- SnIn$_{2}$Cr$_{3}$Tm$_{2}$O$_{17}$ (R$\bar{3}$): ML-HSE06 (remark: 4f levels left out) estimated band gap 3.68 eV
- Sr5OS4 (I4): ML-HSE06 estimated band gap 3.76 eV
- Al$_{2}$NaO$_{2}$N (P4$_{2}$nm): ML-DD-r²SCANH with spin-orbit coupling estimated band gap 6.42 eV
- AcNaRbH$_{2}$N$_{3}$ (P$\bar{1}$): ML-DD-r²SCANH with spin-orbit coupling estimated band gap 3.01 eV